Estimated by a model fitted to DFT

## film of Co(111) [Fm-3m] on PtGe2(101) [Pnnm]
estimated r²SCAN+rVV10 results
interfacial work of separation: 2.9 J m⁻²